Values estimated by a neural network for known or invented materials:

Calculations on amorphous titanium germanium tellurium oxide (Ge/(Ti+Ge+Te) = 0.34, Te/(Ti+Ge+Te) = 0.21) with ML-r2SCAN+rVV10 (remark: a learned potential made the glass) yield a Young's modulus of 71 GPa.
With ML-r2SCAN with HSE06 band edges, we obtain for PdAs2 on top of Si(001), with segregated Mg (remark: this method failed a lab check) an electron barrier of 0.54 eV.
Calculations on Cu3SiO5 (Cmmm, orthorhombic) with ML-r2SCAN yield an electron effective mass of 6.5 electron masses.
With ML-r2SCAN and r2SCAN+rVV10, we obtain for K4PbI6 (Pbam) an electronic permittivity of 3.58.
Calculations on ScAt2I (C2/m, monoclinic) with ML-r2SCAN+U+rVV10 yield an electron effective mass of 1.72 electron masses.
With ML-r2SCAN, we obtain for Mg2Rh3Al3 intermetallic (P-43m, cubic) a formation energy of -0.73 eV per atom.
With ML-r2SCAN+U, we obtain for Cs2RbUF8 (I-4m2) a hole mass of 48 m_e.
Calculations on In(101) bonded to Y2SiO5(001) with ML-r2SCAN+rVV10 with HSE06 band edges yield an electron barrier of 2.80 eV.
Calculations on BaMg4In6 intermetallic (P-6m2, hexagonal) with ML-r2SCAN yield a plasma frequency of 4.54 eV.
Calculations on the manganese cobalt platinum oxide MnCoPt4O10 (P21/c, monoclinic) with ML-r2SCAN yield a predicted band gap of 0.14 eV.
Calculations on amorphous In76Hf13Al11 oxide with ML-r2SCAN (remark: a learned potential made the glass) yield a static dielectric constant of 16.1.
Calculations on the β-Al0.25In0.25Ga1.5O3/β-AlGaO3 interface, coherently strained to (010)-oriented β-Al0.25Ga1.75O3 with an ML model of a dielectric-dependent hybrid + SOC (remark: this method failed a lab check) yield an electron barrier from the first layer into the second of 1.13 eV.
Calculations on Hf3Cu2Al7 intermetallic (R-3m, rhombohedral) with ML-r2SCAN yield a predicted band gap of 0.00 eV.
Calculations on the (10-1) surface of V4Cu7Ag3Te11S3 (P21/m) with ML-r2SCAN yield a surface energy of 0.23 J/m².
With an ML model of the study of adsorption in HSE06+D4 (starting from r2SCAN+rVV10's structures), we obtain for the (20-1) surface of Zn3Ga13 intermetallic (Cm, monoclinic) an adsorption energy of S by HSE06+D4 of -0.82 eV.
With ML-HSEsol, we obtain for the indium iron telluride InFe3Te4 (Cm, monoclinic) an electronic permittivity of 8.9.